Estimated by a model fitted to DFT

diamond cubic Si (Fd-3m), sodium atom at an interstitial site beside nitrogen substituting for silicon by estimated HSE06 (remark: shallow levels aren't counted) => +1/0 transition level relative to the CBM (downward) 1.07 eV
wurtzite AlN, 1NN complex of Ba at a site normally held by Al with the Lu-on-Al substitution by surrogate HSE06 (remark: shallow levels aren't counted) => energy of the +1/0 transition below the conduction band bottom 4.54 eV